ML-r²SCAN predicts that orthorhombic BaZr₁₄Ga₆Pd₅ (space group Imm2) has a reflectance (λ = 650 nm) of 56.3 %.
ML-r²SCAN gives tetragonal CuAlSbO (space group P4/nmm) a reflectance (λ = 650 nm) of 52.3 %.
ML-r²SCAN predicts that orthorhombic Zr₂Ge₂TeS (space group Imm2) has a reflectance (λ = 650 nm) of 45.1 %.
ML-r²SCAN gives trigonal MgZr₆Sc₉Zn₁₃Fe₆ (space group P3̄m1) a reflectance (λ = 650 nm) of 53.2 %.